Surrogate-model predictions

Within ML-estimated r2SCAN+rVV10, Cmcm LaRh(111) on I41/amd Mo2N(001) is found to have a W$_{sep}$ of 2.52 J m-2.